| Formula | Space group | Theory | Result |
|---|---|---|---|
| Mg5InGe4 | P4/mmm, No. 123 | ML-r2SCAN meta-GGA | interband imaginary permittivity ε″ at 3 eV 13 |
| Ba2PdSe | R-3m, No. 166 | ML-r2SCAN meta-GGA | isochoric specific heat capacity (298 K) 0.21 J/g·K |